To the reader: each result here is what a machine-learned model estimates the named functional would give, not a calculation or measurement. Some random noise has been added.

Estimated separation energy per unit area (after relaxation, impurity kept on the side that minimizes the energy) for rock salt-type HfC(001) covered first with 7.5 atoms/nm² of F and then with Ag(001) (remark: not checked against measurements) (surrogate r2SCAN): about 1.0 J/m².
Modelling Sc(0001) on sinoite-type Si2N2O(110) with 0.30 ML of Cr where the two meet (remark: this method failed its lab check) with surrogate r2SCAN+rVV10, one finds that the relaxed interfacial work of separation is 2.73 J/m2.
We report the surrogate r2SCAN relaxed adhesion energy (work per area to split the interface, minimized over which surface keeps the impurity) for Ag(111) bonded to ZrN(001) (rock salt structure) with 9.5e14 Mn atoms per square centimetre in between (remark: not checked against measurements) as about 2.45 J/m2.
If surrogate r2SCAN+rVV10 is used for an interface holding a sheet density of 1.9e14 Ti atoms per cm² between Co(0001) and X1 oxyorthosilicate-type La2SiO5(100) (remark: this method failed a lab check: a work of adhesion's change between two substrates), the resulting work of separation (relaxed separated slabs minus the joined interface, per unit area, with the impurity on its preferred side) is about 1.5 J/m2.
Turning to the K(110)/rock salt-type TiN(110) interface after the addition of 4.4 atoms of N per square nanometre (remark: this method has passed no lab check, and failed one on pairs that react), the surrogate r2SCAN+rVV10 relaxed separation work amounts to 1.9 J/m².
Result for Fe(110) on Hf-ended orthorhombic perovskite-type SrHfO3(010) with 8.3e14 atoms/cm² of O where the two meet (remark: not checked against measurements), surrogate r2SCAN level, relaxed work of separation: about 0.7 J/m².
The value we adopt for the surrogate r2SCAN work of separation (relaxed, with the impurity staying on whichever surface gives the lower energy) of the CuPd(110)/WO2(100) (tugarinovite structure) interface after the addition of N at 7.2 atoms per nm² (remark: not checked against measurements) is 1.0 J/m².
Surrogate r2SCAN+rVV10 | an interface holding 7.0 Cl atoms per square nanometre between Sn(100) and Fe2P-type Pd2Si(10-11) (remark: this method has passed no lab check, and failed one on pairs that react) | relaxed film-substrate work of separation | about 0.8 J/m2
The entry for Ag(001) deposited over 4.1e14 atoms/cm² of Mn on Ta-ended 211 MAX-type Ta2AlC(0001) (remark: not checked against measurements) records the surrogate r2SCAN relaxed work of separation (cost per unit area of detaching the film, with the impurity on the more favourable face) as 2.7 J/m².
We report the surrogate r2SCAN+rVV10 relaxed interfacial work of separation for the In(101)/CeO2(111) (fluorite structure) stack with 0.89 ML of F between the layers (remark: this method failed a lab check: a work of adhesion's change between two substrates) as 1.57 J/m².
Entry for the TiN(001)/rhombohedral perovskite-type LaAlO3(11-20) boundary decorated with F at 6.2 atoms per nm² (remark: not checked against measurements): surrogate r2SCAN interfacial work of separation = 1.6 J/m².
The predicted relaxed work of adhesion for the In(101)/TiSi2(010) (C54 structure) interface with 8.6e14 Mg atoms per square centimetre (remark: this method has passed no lab check, and failed one on pairs that react), using surrogate r2SCAN+rVV10, is 1.6 J/m2.
